tritin tetroxide (P2/c, No. 13) by ML-r2SCAN meta-GGA → 11 component of the elastic stiffness tensor in Voigt notation 48 GPa
CaRh2Ag10 (Fmmm, No. 69) by ML-r2SCAN meta-GGA → 11 component of the elastic stiffness tensor in Voigt notation 150 GPa
TaV2Ga (P4/mmm, No. 123) by ML-r2SCAN meta-GGA → 11 component of the elastic stiffness tensor in Voigt notation 248 GPa
Y2Pt4AlSi3 (P21, No. 4) by ML-r2SCAN meta-GGA → 11 component of the elastic stiffness tensor in Voigt notation 229 GPa
In5O2 (C2/c, No. 15) by ML-r2SCAN meta-GGA → 11 component of the elastic stiffness tensor in Voigt notation 67 GPa
La6NbIn3Ga6 (P2/m, No. 10) by ML-r2SCAN meta-GGA → 11 component of the elastic stiffness tensor in Voigt notation 93 GPa
CoO2 (P-3m1) by ML-r2SCAN+U+rVV10 → 11 component of the elastic stiffness tensor in Voigt notation 352 GPa
Nb2AuC (P63/mmc, No. 194) by ML-r2SCAN meta-GGA → 11 component of the elastic stiffness tensor in Voigt notation 319 GPa
Rb3GePSe7 (P-1, No. 2) by ML-r2SCAN+rVV10 → 11 component of the elastic stiffness tensor in Voigt notation 30 GPa
Ga2TeSi2 (C2/m, No. 12) by ML-r2SCAN meta-GGA → 11 component of the elastic stiffness tensor in Voigt notation 95 GPa
Ti4ZnGa (I422, No. 97) by ML-r2SCAN meta-GGA → 11 component of the elastic stiffness tensor in Voigt notation 185 GPa
Li2SrAg3 (P4/mmm, No. 123) by ML-r2SCAN meta-GGA → 11 component of the elastic stiffness tensor in Voigt notation 52 GPa
ordered Hf0.25Ti0.75Mg4B (Cccm, No. 66) by ML-r2SCAN meta-GGA → 11 component of the elastic stiffness tensor in Voigt notation 131 GPa
NdMgCo4H7 (F-43m) by ML-r2SCAN meta-GGA → 11 component of the elastic stiffness tensor in Voigt notation 175 GPa
GdTl (Pm-3m) by ML-r2SCAN meta-GGA → 11 component of the elastic stiffness tensor in Voigt notation 67 GPa
Co2IrPd (Pmc21) by ML-r2SCAN meta-GGA → 11 component of the elastic stiffness tensor in Voigt notation 378 GPa
WMn2 (Immm) by ML-r2SCAN meta-GGA → 11 component of the elastic stiffness tensor in Voigt notation 315 GPa
Sr5Sc5Cu3Au2Se15 (P21/m, No. 11) by ML-r2SCAN meta-GGA → 11 component of the elastic stiffness tensor in Voigt notation 94 GPa
Ag2Bi2Se3S (C2) by ML-r2SCAN meta-GGA → 11 component of the elastic stiffness tensor in Voigt notation 67 GPa
La8AuIn2 (C2/m, No. 12) by ML-r2SCAN meta-GGA → 11 component of the elastic stiffness tensor in Voigt notation 55 GPa
HfZrNiP (P21/m, No. 11) by ML-r2SCAN meta-GGA → 11 component of the elastic stiffness tensor in Voigt notation 300 GPa
CaCoNiP2 (I-4m2, No. 119) by ML-r2SCAN meta-GGA → 11 component of the elastic stiffness tensor in Voigt notation 257 GPa
LiGaTeS (I212121, No. 24) by ML-r2SCAN+rVV10 → 11 component of the elastic stiffness tensor in Voigt notation 59 GPa
Co3Li8Si5 (Pm-3m, No. 221) by ML-r2SCAN meta-GGA → 11 component of the elastic stiffness tensor in Voigt notation 147 GPa